Calculated results with some random noise added

At the approximate HSE06 level, the C_O-Sr_Zr complex in monoclinic ZrO2 shows a binding energy (positive if they attract) (C_O(+2) + Sr_Zr(-2) → C_O–Sr_Zr(0)) of 1.71 eV.